Br6 Cd1 La1 Rb1 (P312, no. 149); ML-r²SCAN+rVV10; effective mass of electrons along the crystallographic c axis 1.12 m₀
Sn5 Te8 (C2/m, no. 12); ML-r²SCAN+rVV10; C11 43 GPa